formula, space group, system, functional, remark, result
"a-Hf-Nb-O-N (cation ratio Hf:Nb = 81:19, N/(N+O) = 0.5)", -, -, ML-r²SCAN, a learned potential made the glass, total dielectric constant (electronic + ionic) 26.5
Au(111)/Li2O(110) interface, -, -, ML-r2SCAN+rVV10 with HSE06 band edges, -, electron injection barrier 4.33 eV
CrTa5N3, "Cm, #8", -, ML-GGA-PBEsol, -, bulk modulus B_0 294 GPa
Cu3Au(111) on SrF2(110) (fluorite structure), -, -, ML-r2SCAN+rVV10, this method failed a lab check, work of interfacial separation per unit area 0.46 J m-2
BaCaB2O5, "C2, #5", -, ML-r²SCAN, -, static relative permittivity 9.0
Y6WO12, "R-3, #148", "single W ↔ Y site swap, charge: 0", ML-r²SCAN, -, antisite pair formation energy (nearby sites) 2.18 eV
Sb2SeS2, "R-3m, #166", "(10-10) surface, from the bulk band edges", ML-HSE, -, IP 5.37 eV
Nb4O5N3, "Pmm2, #25", -, ML-r²SCAN, -, predicted band gap E_g 0.00 eV
Li3Sb, "Pmmn, #59", "neutral Sb-site vacancy, Sb-rich", ML-r²SCAN, -, defect formation enthalpy ΔH_f 3.73 eV
a-AlSiBOx (Al:Si:B = 52:25:23), -, -, ML-r2SCAN+rVV10, a learned potential made the glass, density (d) 2.57 g/cm3
ThScRh4, "F-43m, #216", -, "ML-r2SCAN, from the Fermi surface", -, ⟨ħω_p⟩ 3.55 eV
Co(0001)/Y2SiO5(001) interface, -, -, ML-r2SCAN+rVV10, this method failed a lab check, work of interfacial separation per unit area 1.12 J m-2
K2Ni3S4, Fmmm, -, ML-r²SCAN, without LO-TO splitting, highest Γ-point phonon frequency 378 cm-1
KAs4F13, "I-4, #82", -, ML-GW (G0W0@r2SCAN), -, predicted band gap E_g 9.16 eV
YMgFeP2, "P42, #77", -, ML-r2SCAN+D4, -, predicted band gap E_g 0.00 eV
Ti4MnGa, P4/mcc, -, ML-r²SCAN, -, ω_p 2.04 eV
ScPd3 contact on CdSe(10-10), -, -, ML-r²SCAN, -, areal energy density of the interface 0.27 J m-2
Ti3Cu4 contact on BeTe(110), -, -, ML-r²SCAN, -, areal energy density of the interface 0.33 J m-2
Mn2ReO4, I4/m, (121) surface, ML-r²SCAN, -, E_surf 0.97 J m-2
"a-Si–Te–Se–S (8 at.% Si, 8 at.% Te, 17 at.% Se and 67 at.% S)", -, -, ML-r2SCAN+rVV10, a learned potential made the glass, energy of formation ΔE_f -0.05 eV/atom
Cs(NH3)OH, P21/c, -, ML-HSE, -, high-frequency dielectric constant ε_∞ 2.46
Li4Al3Ge3O12Cl, "P-43n, #218", "neutral Cl-site vacancy, Cl-rich", ML-r²SCAN, -, defect formation enthalpy ΔH_f 4.86 eV
Mo6Re7Ir2N3, "P-62m, #189", -, ML-r²SCAN, -, G 185 GPa
Ge2TcO6, "Pnnm, #58", (010) surface, ML-r²SCAN, -, IP 7.20 eV
Ta8VRuPtAu, "Pmn21, #31", -, ML-r²SCAN, -, ω_p 2.73 eV
SrCaSi2As3P, "C2, #5", "single As ↔ P site swap, charge: 0", ML-r²SCAN, -, antisite pair formation energy (nearby sites) 0.14 eV
In0.25Al0.75P/Zn0.5625Cd0.4375Se on GaAs(110), -, -, ML-HSE06 with spin–orbit coupling, this method failed a lab check, VBO (In0.25Al0.75P − Zn0.5625Cd0.4375Se) 0.01 eV
amorphous Sb17As14Se69, -, -, ML-r²SCAN, a learned potential made the glass, total dielectric constant (electronic + ionic) 16.9
BaSO3, "P21/m, #11", -, ML-r²SCAN, -, hole effective mass m_h* 2.52 m0
LaMnS3, Pnma, -, ML-r²SCAN, -, E_form -1.70 eV/atom
Li6TaBiO7, "C2/c, #15", -, ML-r²SCAN, -, ε_elec from r2SCAN 4.02
amorphous bismuth niobium oxide (Nb/(Bi+Nb) = 0.1), -, -, ML-r2SCAN+rVV10, a learned potential made the glass, E-modulus 43.8 GPa